Machine-learning estimates, not calculations

ML-predicted r2SCAN predicts that interstitial Ta carrying total charge +5 in hexagonal La2O3 has a diffusion barrier of 2.27 eV.

estimated HSE06 predicts that the P_Hf-Ti_Hf complex in monoclinic HfO2 (remark: shallow levels aren't counted) has a charge transition level (-2/-4) below the conduction band minimum of 0.44 eV.